Estimates from a network trained on simulations for possibly hypothetical materials (not simulated directly)

When Cs2HgSiTe4 in I-42m is calculated with ML-r²SCAN+SOC, the conduction-band spin splitting Δ_c is 0.1 meV.

We ran ML-r²SCAN+SOC on Ca₂Ta₂TeO₁₀ in P3 and found that its conduction-band spin splitting Δ_c is 0.7 meV.

We ran ML-r²SCAN+SOC on Ba₃Mg₂CdSb₃ in C2 and found that its conduction-band spin splitting Δ_c is 1.2 meV.

We ran ML-r²SCAN+SOC on Cs₄RbNiO₂Se in P4/mmm and found that its conduction-band spin splitting Δ_c is 0.0 meV.

We ran ML-r²SCAN+SOC on RbNaTlSb in R3m and found that its conduction-band spin splitting Δ_c is 126.5 meV.

When C₂₀H₂₄Cl₄N₂O₄Pd in P1̄ is calculated with ML-r²SCAN+SOC, the conduction-band spin splitting Δ_c is 0.0 meV.

When Rb₇TaSn₆As₁₁P in Pmn2₁ is calculated with ML-r²SCAN+SOC, the conduction-band spin splitting Δ_c is 0.3 meV.

When Ca2AuAs in R-3m is calculated with ML-r²SCAN+SOC, the conduction-band spin splitting Δ_c is 0.0 meV.

When Ti2NbO5N in P21/c is calculated with ML-r²SCAN+SOC, the conduction-band spin splitting Δ_c is 0.0 meV.

We ran ML-r²SCAN+SOC on Ga₄Sn₂GeSb₂As₆ in Cmce and found that its conduction-band spin splitting Δ_c is 0.0 meV.

When KHPO₃F in P1̄ is calculated with ML-r²SCAN+SOC, the conduction-band spin splitting Δ_c is 0.0 meV.

We ran ML-r²SCAN+SOC on beryllium molybdate (BeMoO₄) in P1̄ and found that its conduction-band spin splitting Δ_c is 0.0 meV.

When In₇FeP₈ in F4̄3m is calculated with ML-r²SCAN+SOC, the conduction-band spin splitting Δ_c is 0.0 meV.

We ran ML-r²SCAN+SOC on Ba₃Sr₃P₄As₂ in P6̄2m and found that its conduction-band spin splitting Δ_c is 0.0 meV.

When La3Y3Cu2O10 in C2/m is calculated with ML-r²SCAN+SOC, the conduction-band spin splitting Δ_c is 0.0 meV.

When C₇H₈N₄S in P2₁ is calculated with ML-r²SCAN+SOC, the conduction-band spin splitting Δ_c is 0.0 meV.

When C₇H₅BiPSe in P2₁/c is calculated with ML-r²SCAN+SOC, the conduction-band spin splitting Δ_c is 0.0 meV.

When CsLiPdF₆ in P4̄ is calculated with ML-r²SCAN+SOC, the conduction-band spin splitting Δ_c is 0.9 meV.

We ran ML-r²SCAN+SOC on SrCa₂Cu₃Ag₃Cl₁₂ in P2₁ and found that its conduction-band spin splitting Δ_c is 0.0 meV.

We ran ML-r²SCAN+SOC on CaBi₂Se₄ in Cmcm and found that its conduction-band spin splitting Δ_c is 0.0 meV.

When C16H16N2O2Pd in P21/c is calculated with ML-r²SCAN+SOC, the conduction-band spin splitting Δ_c is 0.0 meV.

We ran ML-r²SCAN+SOC on KBa2TlF6 in R3 and found that its conduction-band spin splitting Δ_c is 10.7 meV.

When Cs₁₀TlAg₂AuI₁₀ in P2₁/m is calculated with ML-r²SCAN+SOC, the conduction-band spin splitting Δ_c is 0.0 meV.

We ran ML-r²SCAN+SOC on ordered In₀.₅Ga₀.₅MgBr₃ in R3 and found that its conduction-band spin splitting Δ_c is 26.2 meV.

When yttrium niobate (YNbO₄) in C2/c is calculated with ML-r²SCAN+SOC, the conduction-band spin splitting Δ_c is 0.0 meV.

We ran ML-r²SCAN+SOC on Rb₂K₃NpO₆ in C2/m and found that its conduction-band spin splitting Δ_c is 0.0 meV.

We ran ML-r²SCAN+SOC on CsBeH₃ in P2₁/c and found that its conduction-band spin splitting Δ_c is 0.0 meV.

We ran ML-r²SCAN+SOC on ordered Na₀.₂₅Rb₀.₇₅H in I4/mmm and found that its conduction-band spin splitting Δ_c is 0.0 meV.

We ran ML-r²SCAN+SOC on Sb₂O₂(Se₂O₅)(SeO₃)₂ in Pc and found that its conduction-band spin splitting Δ_c is 0.0 meV.

We ran ML-r²SCAN+SOC on Te₃H₄PtBr₃Cl in C2 and found that its conduction-band spin splitting Δ_c is 33.6 meV.

We ran ML-r²SCAN+SOC on KNa₂ScCl₆ in R3 and found that its conduction-band spin splitting Δ_c is 3.7 meV.

When Sr₃B₂As₄ in Pnnm is calculated with ML-r²SCAN+SOC, the conduction-band spin splitting Δ_c is 0.0 meV.